Q: What does ML-r2SCAN give for Zr4SrO9 [Pmmn, orthorhombic]?
A: The static relative permittivity is 22.7.

Task: estimate the ML-r2SCAN result for RuPd4Ti2YO16 [P2/m, monoclinic].
Answer: static relative permittivity 40.1

Task: estimate the ML-r2SCAN result for C15H12N2O4 [P-1, triclinic].
Answer: static relative permittivity 4.33

Q: What does ML-r²SCANh give for GeN [P1, triclinic]?
A: The static relative permittivity is 9.9.

Q: What does ML-r2SCAN give for ZrNa2TeO6 [R-3, rhombohedral]?
A: The static relative permittivity is 18.1.

Q: What does ML-r2SCAN give for Ta2O5 [C2/c, monoclinic]?
A: The static relative permittivity is 32.2.

Task: estimate the ML-r²SCAN, with HSE06's ε∞ result for Pd2VZrCsO7 [C2, monoclinic].
Answer: static relative permittivity 9.6

Q: What does ML-r²SCAN and r²SCAN+rVV10 give for CaTl4I6 [Pmmn, orthorhombic]?
A: The static relative permittivity is 14.6.

Q: What does ML-r²SCAN and HSE06 give for CuAg6Si2O8 [P-1, triclinic]?
A: The static relative permittivity is 9.6.

Task: estimate the ML-r²SCAN and r²SCAN+rVV10 result for Li8Ga8Te4S3O9 [P1].
Answer: static relative permittivity 8.5

Task: estimate the ML-r²SCAN+U, with HSE06's ε∞ result for Ca2ZnIrO6 [C2/m].
Answer: static relative permittivity 22.9

Q: What does ML-r²SCAN+U and HSE06 give for CuTa16Mo7O48 [C2/m]?
A: The static relative permittivity is 21.0.

Task: estimate the ML-r²SCANh result for Ti3Sr2Si3O14 [Pbcn, orthorhombic].
Answer: static relative permittivity 16.1

Q: What does ML-r²SCAN+D4 give for Cd(H2CO2)2 [C2/c, monoclinic]?
A: The static relative permittivity is 5.05.

Task: estimate the ML-r2SCAN result for NiCd3Ti3Ba3O14 [P3c1, trigonal].
Answer: static relative permittivity 48.2

Task: estimate the ML-r2SCAN result for RaSeO3 [Pnma, orthorhombic].
Answer: static relative permittivity 9.5